Estimates for ideal, clean interfaces

At the surrogate r²SCAN+rVV10 level, a cubic LaMg (110)/double perovskite Ca<sub>3</sub>WO<sub>6</sub> (001) junction (remark: this method failed a lab check: work of separation) shows a separation work of 1.4 J/m2.

At the surrogate r²SCAN+rVV10 level, a L10 NbIr (110)/monoclinic ScNbO<sub>4</sub> (110) junction (remark: this method failed a lab check: work of separation) shows a separation work of 2.2 J/m2.

According to surrogate r²SCAN+rVV10, a cubic RuSi (100)/monoclinic MgWO<sub>4</sub> (010) junction has a separation work of 0.9 J/m2.

At the surrogate r²SCAN+rVV10 level, an α-Th (100)/tetragonal ZnF<sub>2</sub> (110) junction (remark: this method failed a lab check: work of separation) shows a separation work of 2.3 J/m2.

At the surrogate r²SCAN+rVV10 level, an orthorhombic BaAg<sub>2</sub> (011)/hexagonal VP (10-10) junction shows a separation work of 1.3 J/m2.

According to surrogate r²SCAN+rVV10, Im-3m W(110) on P21/c Ba2TiO4(10-1) (remark: this method failed a lab check: work of separation) has a separation work of 1.5 J/m2.

According to surrogate r²SCAN+rVV10, a hexagonal Hf (10-11)/hexagonal CuScO<sub>2</sub> (10-10) junction (remark: this method failed a lab check: work of separation) has a separation work of 3.3 J/m2.

According to surrogate r²SCAN+rVV10, an α-W (110)/cubic KHgF<sub>3</sub> (110) junction (remark: this method failed a lab check: work of separation) has a separation work of 2.8 J/m2.

According to surrogate r²SCAN+rVV10, P63/mmc Ti(10-10) on Pnma Cr3C2(101) has a separation work of 5.8 J/m2.

At the surrogate r²SCAN+rVV10 level, a tetragonal MoO<sub>2</sub> (001)/fcc Co (100) junction shows a separation work of 2.5 J/m2.

According to surrogate r²SCAN+rVV10, an α-Al (100)/cubic Laves phase YPt<sub>2</sub> (111) junction has a separation work of 3.6 J/m2.

According to surrogate r²SCAN+rVV10, a B2 TiRe (110)/tetragonal CrO<sub>2</sub> (110) junction has a separation work of 4.3 J/m2.

According to surrogate r²SCAN+rVV10, a hexagonal WC (10-11)/cubic GaAs (110) junction (remark: this method failed a lab check: work of separation) has a separation work of 2.3 J/m2.

According to surrogate r²SCAN+rVV10, Pnma Pd3B(001) on Fm-3m Rh2P(110) has a separation work of 3.1 J/m2.

At the surrogate r²SCAN+rVV10 level, a B2 VTc (110)/hcp Tl (10-10) junction shows a separation work of 2.1 J/m2.

At the surrogate r²SCAN+rVV10 level, a hexagonal Co (10-10)/cubic BAs (110) junction (remark: this method failed a lab check: work of separation) shows a separation work of 2.6 J/m2.

At the surrogate r²SCAN+rVV10 level, a bcc Li (110)/tetragonal SrGa<sub>4</sub> (112) junction shows a separation work of 1.4 J/m2.

At the surrogate r²SCAN+rVV10 level, a hcp Lu (0001)/cubic BaNbO<sub>3</sub> (100) junction shows a separation work of 2.5 J/m2.

According to surrogate r²SCAN+rVV10, a cubic CoAl (100)/cubic InP (100) junction (remark: this method failed a lab check: work of separation) has a separation work of 4.2 J/m2.

At the surrogate r²SCAN+rVV10 level, a hexagonal SrAg<sub>5</sub> (0001)/cubic CaF<sub>2</sub> (110) junction (remark: this method failed a lab check: work of separation) shows a separation work of 0.7 J/m2.

According to surrogate r²SCAN+rVV10, a pyrite-type CuS<sub>2</sub> (110)/cubic BaSnO<sub>3</sub> (110) junction (remark: this method failed a lab check: work of separation) has a separation work of 1.4 J/m2.

At the surrogate r²SCAN+rVV10 level, a hexagonal ScB<sub>2</sub> (10-11)/hexagonal SrCuAs (10-10) junction (remark: this method failed a lab check: work of separation) shows a separation work of 1.5 J/m2.

According to surrogate r²SCAN+rVV10, Fm-3m Au(100) on Cmcm YGe(111) has a separation work of 2.4 J/m2.

According to surrogate r²SCAN+rVV10, a rhombohedral HgIn (10-14)/β-Mg<sub>2</sub>Si (110) junction (remark: this method failed a lab check: work of separation) has a separation work of 1.2 J/m2.

According to surrogate r²SCAN+rVV10, a tetragonal InBi (001)/tetragonal Fe<sub>2</sub>B (001) junction has a separation work of 1.4 J/m2.

According to surrogate r²SCAN+rVV10, Fm-3m LaBi(100) on I4/mcm Mo5Si3(100) has a separation work of 2.2 J/m2.

At the surrogate r²SCAN+rVV10 level, a cubic HfRu (111)/hexagonal ScB<sub>2</sub> (10-11) junction shows a separation work of 3.7 J/m2.

According to surrogate r²SCAN+rVV10, Fm-3m PbTe(111) on P42/mnm TiO2(101) has a separation work of 0.4 J/m2.

At the surrogate r²SCAN+rVV10 level, P-421m BaSe3(101) on P21/c Bi2O3(10-1) shows a separation work of 0.5 J/m2.

According to surrogate r²SCAN+rVV10, TiN(001) on ZnF2(110) (rutile structure) (remark: this method failed a lab check: a work of adhesion's change between two substrates) has an ideal work of separation (W<sub>sep</sub>) of 1.1 J/m2.

According to surrogate r²SCAN+rVV10, an orthorhombic Mo<sub>2</sub>C (010)/tetragonal W<sub>2</sub>B (211) junction has a separation work of 5.3 J/m2.

At the surrogate r²SCAN+rVV10 level, a cubic FeNi<sub>3</sub> (100)/cubic MgTe<sub>2</sub> (100) junction (remark: this method failed a lab check: work of separation) shows a separation work of 1.8 J/m2.